crystal, space group, functional, result
KAgCl4, I4/mcm, ML-r2SCAN shifted to the HSE06 gap, optical anisotropy Δn (589 nm) 0.6
Sc2PdSb3, P4/mmm, ML-r2SCAN meta-GGA, interband imaginary permittivity ε″ at 1.5 eV 22
B4Se3S3, P-62c, ML-r2SCAN meta-GGA, elastic constant C13 3 GPa
Zr4SnN2, Cmcm, ML-r2SCAN meta-GGA, lowest plasmon energy 17 eV